Estimates, from a fitted model

Columns: ML-estimated static dielectric constant; ML-estimated thermal expansion coefficient α [10⁻⁶ K⁻¹]
Y0.6VBi0.4O4: 22.2 6.4
Zr3La4O12: 26.1 9.8
CdCs2Te2O8: 10.3 15.2
ScNb0.94Ta0.06O4: 24.7 5.1
TaGdBa2O6: 38.5 6.9
V4Ca3In2O16 (P21/c): 10.9 7.8
Sr5Ta1.6Nb2.4O15: 36.7 10.4
Er4P6S21: 9.2 13.1
Sr7HfSi3W3O24: 13.2 8.0
Mg3Al2O6: 8.9 8.7
LuF2.85O0.15 (Pnma): 10.5 15.6
HoCsO2: 15.6 12.7
YPO3: 9.3 10.4
CrV2RbO7: 9.3 11.8
TlBO3: 12.2 8.7
Tl3NdCa4O10: 17.8 11.3
TaTmBa2O6: 31.5 7.2
MnCoO2: 14.8 11.0
KH5SO4: 5.3 31.8
AlBeK4Ge4ClO12: 6.2 14.3
CrEu2NaO5: 15.2 11.9
CdZrO3: 19.8 7.9
Ho4Ge2Ru2S7O23: 8.5 10.2
Co3CdTi4O12 (Im-3): 46.8 9.4
MgPHO3 (R-3): 5.8 14.4
Zn0.95Ca0.05O: 8.7 4.9
V0.09Bi0.91O2: 34.8 12.9
CoSMoO6: 8.6 14.6
Sb1.58As0.42O3: 12.9 18.7
CdNd2Si13N20: 11.6 3.6
Bi0.58Y0.42VO4: 26.6 7.1
Ir2CuBa2O7: 17.6 11.0